compound; space group; system; method; remark; result
amorphous SiO2/HfO2 with an oxide layer of 50% Pb and 50% Ti; -; -; ML-r²SCAN; "a learned potential made the glass; this method failed a lab check; the HfO2 is largely crystalline"; threshold shift -0.487 V
Mo₃RuSe₅Si₃; P6₃/mmc; -; ML-r²SCAN; -; estimated band gap 0.47 eV
CPd₆Sc₄Si; P4/mbm; (100) facet; ML-PBEsol; -; surface energy 1.65 J/m2
F₄Hg₂O₂U; C2/m; -; ML-r²SCAN; -; hole mass 2.66 m_e